# Learned estimates of DFT results for possibly hypothetical materials

crystal  method  remark  work of adhesion Wad (at most 2γ_metal) [J m-2]
Sr(111)–Mo2N(101) interface  ML-r²SCAN+rVV10  this method failed a lab check  0.85
K(110)–MoO2(100) interface  ML-r²SCAN+rVV10  this method failed a lab check  0.309
Au(001)–Pd2Si(0001) interface  ML-r²SCAN+rVV10  this method failed a lab check  2.54
AgMg(110)–β-gallia-type Al2O3(100) interface  ML-r²SCAN+rVV10  this method failed a lab check  0.51